Estimates, from a fitted model

For each compound: ML-estimated band gap [eV]; ML-estimated incompressibility [GPa]
Yb0.6Y0.4V2BiO8 2.70 104
Y2AlFeO6 (yttrium aluminum iron oxide) 2.52 190
Al0.85Ga0.15As0.45Sb0.55 1.51 65
Ag2Mg3Se4 (silver magnesium selenide) (C2/c, monoclinic) 2.26 51
ZnGaCN3 3.68 92
Hf0.85Zr0.15O2 (hafnium zirconium oxide) 5.43 191
BaAu(BrO3)5 2.71 21.3
Ga2SnTeSeO8 4.00 44.3
KAgCdS2 (potassium silver cadmium sulfide) (P-3m1, trigonal) 2.35 34.6
SrAg5PbO6 1.15 91
Al0.3104In0.0096Na2S4 (aluminum indium sodium sulfide) 2.55 22.3
Y0.5Yb0.5TaO4 (yttrium ytterbium tantalum oxide) 4.49 174
CaZrI4Cl2O8 2.96 33.3
ordered Te0.5S1.5Mo 1.55 56
Ba2Fe2O18Ta5Y 2.44 158
Ti0.84Ta0.16O2 (titanium tantalum oxide) 2.48 208
ordered TlSe0.5S1.5 1.69 22.1
Li7P3S10.92Se0.08 3.46 31.1
AlTl3Te3 (aluminum thallium telluride) 1.04 18.5
SiH6BN3F4 7.19 24.1
Dy2Ge2S7 (P-1, triclinic) 2.55 48.9
Sr0.04Pb0.96O (strontium lead oxide) 2.37 26.3
AgLaO2 (silver lanthanum oxide) 3.60 94
Sr2PCl 2.16 35.6
Ga1.11In0.89Se3 (gallium indium selenide) 2.17 37.4
CaNi2Bi2O6 (calcium nickel bismuth oxide) 2.18 89
Pm-3m Sr0.93La0.07ZrO3 5.55 154
Sr3Gd6Zn4Se3S13 2.45 64
In1.9Ga0.1AgS3.5 (indium gallium silver sulfide) 1.96 56
TeSe2F12 5.15 14.4
NaInS0.45Se1.55 2.64 40.5
Cs0.8Rb0.2Ce2CuSe4 1.55 36.0